Machine-learning estimates, not calculations

Calculations on scandium on the silicon site paired with interstitial cobalt in 4H-SiC with ML-HSE06 yield an energy gain upon Sc_Si(-1) + Co_i(+1) → Sc_Si–Co_i(0) of 1.01 eV.

With surrogate HSE06, we obtain for the first-neighbour pair formed by F occupying one O site and Ti occupying one Ge site in alpha-quartz GeO2 a fixed-charge binding energy (q = -1) of 0.33 eV.

With surrogate HSE06, we obtain for one Se atom in place of a host O atom and a single Zr atom replacing Al side by side in corundum (Al2O3) (remark: shallow levels aren't counted) a E(+1/0) − E_VBM of 5.98 eV.

With ML-predicted HSE06, we obtain for the C_B-Li_B complex in bulk hexagonal BN (remark: shallow levels aren't counted) a 0/-1 ionization level above the VBM of 1.79 eV.

Calculations on Ni migration by the vacancy mechanism in GaAs (F-43m) (zinc-blende, on Ga's site, paired with a vacancy of Ga, charge -2) with ML-r2SCAN yield a migration barrier of 2.06 eV.

Calculations on B on In's site next to C on In's site in zinc-blende InP with estimated HSE06 yield a binding energy of the pair in charge state +1 of 0.1 eV.

Calculations on the nearest-neighbour configuration of an extra F atom between lattice sites and interstitial Co in diamond cubic Si (Fd-3m) with ML-predicted HSE06 (remark: shallow levels aren't counted) yield a thermodynamic charge transition level (+2/0) from the valence band of 0.26 eV.

Calculations on a manganese interstitial beside fluorine replacing a selenium atom in 2H-WSe2 with ML-predicted HSE06 yield an energy released by the reaction F_Se(0) + Mn_i(+2) → F_Se–Mn_i(+2) of 0.93 eV.

With ML-estimated HSE06, we obtain for Cd on Hf's site next to N on O's site in monoclinic HfO2 a fixed-charge binding energy for Cd_Hf(-2) + N_O(+3) → Cd_Hf–N_O(+1) of 2.67 eV.

With ML-predicted HSE06, we obtain for a nearest-neighbor pair of substitutional tin on the zirconium sublattice and a calcium atom occupying a zirconium site in baddeleyite (ZrO2) (remark: shallow levels aren't counted) a depth of the -2/-4 level below the CBM of 0.68 eV.

Calculations on B on La's site next to Ba on Al's site in rhombohedral LaAlO3 with ML-estimated HSE06 yield a binding energy in the neutral charge state of 1.76 eV.

With ML-HSE06, we obtain for N(i)(+1) in SiO2 (P3221) (α-quartz) a migration barrier of 1.74 eV.